Estimates, from a fitted model

compound | ML-estimated a-axis lattice constant [Angstrom]
NaRh3H6S2O14 (R-3m): 7.20
Pr3InC (Pm-3m, no. 221): 5.086
ZrAg2Ge2 (I4/mmm): 3.965
CrAlMn2 (Fm-3m, no. 225): 5.395
MnPb2(CO)6 (P-3): 7.80
NaAuO2 (Fd-3m): 5.366
K2SiZrO5 (P4/nmm): 6.98
Sm4MgRh0.95Ni0.05 (F-43m, no. 216): 14.86
Y5Al12Si6Cd5Fe4 (P4/mmm, no. 123): 6.57
ZrNbMoW (Im-3m, no. 229): 3.842
Al0.7B0.3N (P63mc, no. 186): 3.411
Sr2TlCu0.98Co0.02O5.24 (P4/mmm, no. 123): 3.988
TbMn3.95Al0.05Pd8 (I4/mmm, no. 139): 5.440
CMgPt2 (P4/mmm, no. 123): 3.476
NdSiTl (P-62m, no. 189): 5.335
RbTe5MoAsBr (P4/nmm): 9.46
Nb3Cd (Pm-3n, no. 223): 5.132
Ce2Pt2Al (P4/mbm): 8.01
K6Ga2C4SeO16 (Fd-3, no. 203): 11.04
HoSi1.6Ga0.4Ru2 (I4/mmm, no. 139): 4.892
Cs2PdMg3F12 (R-3m): 7.62
CaNi3Mn2 (P6/mmm, no. 191): 5.874
Mn6ZnIn0.95Al0.05N2 (Pm-3m, no. 221): 4.156
PSeS (P63/mmc): 6.79